Values estimated by a neural network:

We ran ML-r²SCAN on monoclinic ZnLi2F4 (space group C2/m, no. 12) and found that its static k value is 6.52. When the F_O defect in trigonal TlInNa2O4 (space group P-3m1, no. 164) is calculated with ML-r²SCAN with HSE06 band edges (remark: further charges may be stable), the (+1/0) charge transition level above the VBM is 2.29 eV. We ran ML-r²SCAN on tetragonal Au6Cu5Al8YC (space group P4/mmm, no. 123) and found that its plasma energy is 5.10 eV. When SiO2 with a Be3Au overlayer is calculated with ML-r²SCAN (remark: a learned potential made the glass; this method failed a lab check), the effective metal work function is 4.02 eV. We ran ML-r²SCAN on Ti7NbN8 (space group P63/mmc) and found that its mean linear CTE at 300 K is 7.0 ppm/K. We ran ML-r²SCAN on amorphous Y–Si–Al–O (14.6 at.% Y, 13.1 at.% Si, 9.7 at.% Al and 62.6 at.% O) (remark: a learned potential made the glass) and found that its formation energy is -3.33 eV per atom. When Ce on La's site in LaNbO4 (space group C2/c) (in the growth that favours it most) is calculated with ML-r²SCAN with HSE06 band edges (remark: further charges may be stable), the defect formation enthalpy with the Fermi energy at midgap is -0.02 eV. When monoclinic YSeO4F (space group C2/c, no. 15) (300 K) is calculated with ML-r²SCAN, the monoisotopic lattice thermal conductivity is 2.15 W/(m·K).